Estimates from a network trained on simulations for possibly hypothetical materials (not simulated directly):

Calculations on monoclinic Li₇Pu₈CuBi₈ in C2/m with ML-r²SCAN yield an estimated bandgap energy of 0.00 eV.